# Values estimated by a neural network for materials that may not exist (not first-principles results)

## Na2ZnSi (space group No. 38)
ML-r2SCAN results
Young modulus: 44.1 GPa

## TbAgTeS (space group No. 113)
ML-r²SCAN+rVV10 results
Young modulus: 75 GPa

## Zr3AuIrCuSi3 (space group No. 174)
ML-r2SCAN results
Young modulus: 220 GPa

## Ni3Pt5 (space group R-3m)
ML-r2SCAN results
Young modulus: 257 GPa

## SrLi6TaGeNO7 (space group P-1)
ML-r2SCAN results
Young modulus: 148 GPa

## BaGe(BO3)2 (space group No. 148)
ML-r2SCAN results
Young modulus: 138 GPa

## SrPdYGa2 (space group No. 119)
ML-r2SCAN results
Young modulus: 56 GPa

## Mg4Ti9W2C3N18 (space group No. 71)
ML-r2SCAN results
Young modulus: 328 GPa

## BaCaPt2Ag (space group Cm)
ML-r2SCAN results
Young modulus: 67 GPa

## Mn3Pd2Au3 (space group No. 189)
ML-r2SCAN results
Young modulus: 130 GPa

## Zn15SiSb2Te9Se13 (space group No. 2)
ML-r²SCAN+rVV10 results
Young modulus: 54 GPa

## YbCo2As2 (space group No. 139)
ML-r2SCAN results
Young modulus: 160 GPa